Estimated by a model fitted to DFT

Task: estimate the ML-predicted r2SCAN result for Na hopping via vacancies in Ge [Fd-3m] (diamond-cubic, on Ge's site, paired with a vacancy of Ge, charge -2).
Answer: migration barrier 1.73 eV

Task: estimate the estimated HSE06 result for an extra, interstitial nitrogen atom beside substitutional beryllium on the hafnium sublattice in baddeleyite-type HfO2 (remark: shallow levels aren't counted).
Answer: distance of the +3/+1 level below the conduction band 4.75 eV

Q: What does ML-predicted HSE06 give for Mg on the In sublattice with Be occupying one In site as its nearest neighbour in bixbyite In2O3 [Ia-3] (remark: shallow levels aren't counted)?
A: The transition level above valence band (+2/+1) is 0.27 eV.

Task: estimate the ML-estimated HSE06 result for C at a site normally held by Al as a nearest neighbour of the Mo_Al substitutional defect in α-Al2O3.
Answer: binding energy of the complex formed via C_Al(+1) + Mo_Al(+1) → C_Al–Mo_Al(+2) 0.62 eV

Task: estimate the surrogate HSE06 result for a complex of chlorine in place of one sulfur atom and a Li_i interstitial in bulk 2H-WS2.
Answer: binding energy (positive if they attract) (Cl_S(0) + Li_i(+1) → Cl_S–Li_i(+1)) -0.06 eV

Task: estimate the ML-estimated HSE06 result for a complex of F at a site normally held by O and Re at a site normally held by Ga at nearest-neighbour separation in β-Ga2O3 (remark: shallow levels aren't counted).
Answer: +2/+1 level, VBM-referenced 3.05 eV

Q: What does ML-estimated HSE06 give for Cl occupying one C site directly beside As occupying one Si site in 3C-SiC?
A: The binding energy (positive if they attract) (between neutral defects) is 0.91 eV.

Q: What does surrogate HSE06 give for a complex of Mo substituting for Al and S replacing a N atom in wurtzite AlN (remark: shallow levels aren't counted)?
A: The location of ε(+3/+2) above the valence band edge is 1.13 eV.

Task: estimate the ML-estimated HSE06 result for the -2 state of interstitially diffusing C in MgO (rock-salt).
Answer: energy barrier for diffusion (excluding formation) 2.35 eV

Task: estimate the ML-predicted HSE06 result for the S_O-C_i complex in α-quartz SiO2 (remark: shallow levels aren't counted).
Answer: +1/0 level, VBM-referenced 3.32 eV

Q: What does ML-predicted HSE06 give for Ba on Zr's site next to Sr on Zr's site in monoclinic ZrO2?
A: The pair binding energy (Ba_Zr(0) + Sr_Zr(0) → Ba_Zr–Sr_Zr(0)) is 1.54 eV.

Task: estimate the ML-predicted r2SCAN result for Al on N moving with a neighbouring V_N in ZrN (rock-salt).
Answer: energy barrier for diffusion (excluding formation) 3.94 eV

Task: estimate the ML-estimated HSE06 result for F(i) in the +1 charge state in bixbyite Y2O3.
Answer: activation energy for migration 2.37 eV

Q: What does estimated HSE06 give for the nearest-neighbour pair of S occupying one Si site and one Ni atom in an interstitial position in diamond cubic Si [Fd-3m]?
A: The neutral-state association energy is 0.43 eV.

Q: What does surrogate r2SCAN give for Pd in interstitial configuration with charge +2 in InP (zinc-blende)?
A: The kinetic barrier to long-range diffusion is 0.78 eV.

Task: estimate the ML-HSE06 result for a complex of Cl on the Sb sublattice and one Si atom in place of a host Sb atom at nearest-neighbour separation in zinc-blende GaSb [F-43m].
Answer: energy lowering upon pairing, Cl_Sb(0) + Si_Sb(-1) → Cl_Sb–Si_Sb(-1) 0.12 eV

Task: estimate the ML-predicted HSE06 result for a complex of C on the Zr site and N in place of one O atom in ZrSiO4 [I41/amd] (remark: shallow levels aren't counted).
Answer: E(+5/+4) − E_VBM 0.8 eV

Task: estimate the estimated HSE06 result for Lu on W's site next to Si on Se's site in bulk 2H-WSe2.
Answer: binding energy for E_F pinned at the valence band's top 1.25 eV

Task: estimate the ML-predicted HSE06 result for C on N's site next to interstitial O in wurtzite GaN.
Answer: complex binding energy for total charge -1 0.52 eV

Q: What does ML-predicted HSE06 give for P on the Si site next to a Zn atom occupying a Si site in β-Si3N4 (remark: shallow levels aren't counted)?
A: The transition level above valence band (-3/-5) is 5.77 eV.

Task: estimate the ML-predicted HSE06 result for the N-on-O substitution and C substituting for Hf side by side in HfSiO4 [I41/amd] (remark: shallow levels aren't counted).
Answer: ε(+1/0) referenced to the valence band edge 2.27 eV

Q: What does ML-estimated HSE06 give for a nearest-neighbor pair of Sc substituting for B and substitutional Be on the B sublattice in bulk hexagonal BN?
A: The binding energy (positive if they attract) (Be_B(-1) + Sc_B(0) → Be_B–Sc_B(-1)) is 0.09 eV.

Q: What does ML-predicted r2SCAN give for interstitial Cr in the +4 charge state in SnO2 [P42/mnm] (rutile)?
A: The migration enthalpy is 1.22 eV.

Task: estimate the estimated r2SCAN result for As_O bound to a nearest-neighbour O vacancy [-1] in TiO2 [P42/mnm] (rutile).
Answer: migration energy 2.53 eV